A fitted model's guesses for real and hypothetical materials.

When Pt(111)/SrMoO4(001) is calculated with ML-r2SCAN+rVV10 with HSE06 band edges, the electron barrier is 1.65 eV.
When CuPd(110)/BaO-ended BaTiO3(001) is calculated with ML-r2SCAN+rVV10 with HSE06 band edges, the electron barrier is 1.97 eV.
We ran ML-r2SCAN+rVV10 with HSE06 band edges on Cr(110) on CdF2(111) (fluorite structure) and found that its electron barrier is 0.17 eV.
When Cu(001)/BaWO4(101) is calculated with ML-r2SCAN+rVV10 with HSE06 band edges, the electron barrier is 2.44 eV.
We ran ML-r2SCAN+rVV10 with HSE06 band edges on AgMg(110)/TiO2-ended BaTiO3(001) and found that its electron barrier is -0.07 eV.
We ran ML-r2SCAN+rVV10 with HSE06 band edges on RuAl(110)/K-ended KMgF3(001) and found that its electron barrier is 4.90 eV.
We ran ML-r2SCAN+rVV10 with HSE06 band edges on CuPd(110) on K-ended KMgF3(001) (cubic perovskite structure) and found that its electron barrier is 5.57 eV.
When CuZn(110)/LaScO3(001) is calculated with ML-r2SCAN+rVV10 with HSE06 band edges, the electron barrier is 2.51 eV.
When Sb(0001) on AlPO4(10−12) (berlinite structure) is calculated with ML-r2SCAN+rVV10 with HSE06 band edges, the electron barrier is 2.64 eV.
When V(110)/Y2Si2O7(110) is calculated with ML-r2SCAN+rVV10 with HSE06 band edges, the electron barrier is 1.69 eV.
When In(101)/CaCO3(10−14) is calculated with ML-r2SCAN+rVV10 with HSE06 band edges, the electron barrier is 3.27 eV.
We ran ML-r2SCAN+rVV10 with HSE06 band edges on Fe(110)/ZnWO4(010) and found that its electron barrier is 0.44 eV.